* CaLaO4V (P41, tetragonal): ML-r2SCAN+U shifted to the HSE06 gap refractive index at 589 nm for light polarized along c 2.16
* CoMn2Pd2PtTi2 (Pmmm, orthorhombic): ML-r²SCAN E-modulus 179 GPa